ML-r2SCAN predicts that Na3Ca3AlP4 (No. 186) has a specific heat at constant volume at 298 K of 0.74 J/g·K. ML-r2SCAN gives HfCo2Rh (No. 123) an average interband ε₂ between 800 and 2500 nm of 21. ML-r2SCAN+rVV10 predicts that AgHf2Se4 (No. 194) has an electronic density of states at the Fermi level N(E_F) of 0.36 per eV per atom. ML-r2SCAN predicts that Ag4GeSe2S2 (No. 50) has a m* (hole polaron) of 0.8 m_0. ML-r2SCAN+U predicts that Cs2LiCrI6 (P-3m1) has a spacing of the two lowest conduction bands in the spin channel of the CBM of 0.0 eV. ML-r2SCAN + SOC predicts that Ag3BiAl4O12 (P31m) has a spin splitting ΔE_VB of 3.8 meV. ML-r2SCAN predicts that TiRuTe (F-43m) has a Debye temperature from the mean phonon frequency of 361 K. ML-r2SCAN gives Ti6Rh5Pd (No. 12) a resistivity scaling figure of merit ρλ for the best axis of 14 ×10⁻¹⁶ Ω m².